Machine-learning estimates, not calculations

[ML-r²SCAN+rVV10] orthorhombic GaO₂H (100) with a cubic ZrRu (100) overlayer (remark: this method failed a lab check: work of separation): work of separation = 2.68 J/m²
[ML-r²SCAN+rVV10] cubic GaAs (110) with a D03 LaMg₃ (100) overlayer (remark: this method failed a lab check: work of separation): work of separation = 1.74 J/m²
[ML-r²SCAN+rVV10] spinel MgSc₂S₄ (100) with a pyrochlore Bi₂Ir₂O₇ (100) overlayer (remark: this method failed a lab check: work of separation): work of separation = 2.02 J/m²
[ML-r²SCAN+rVV10] orthorhombic GeSe (100) with a tetragonal Ag₄SiO₄ (101) overlayer: work of separation = 0.97 J/m²
[ML-r²SCAN+rVV10] Tl(0001) on Ta-ended TaN(0001) (ε-TaN structure) (remark: this method has passed no lab check, and failed one on pairs that react): work of separation = 2.8 J/m²
[ML-r²SCAN+rVV10] orthorhombic Ag₃PS₄ (010) with a tetragonal Ni₂B (101) overlayer (remark: this method failed a lab check: work of separation): work of separation = 1.71 J/m²
[ML-r²SCAN+rVV10] tetragonal GeO₂ (100) with a monoclinic MgGeO₃ (110) overlayer: work of separation = 0.97 J/m²
[ML-r²SCAN+rVV10] cubic HfB₁₂ (111) with a cubic LaRh₂ (111) overlayer: work of separation = 4.62 J/m²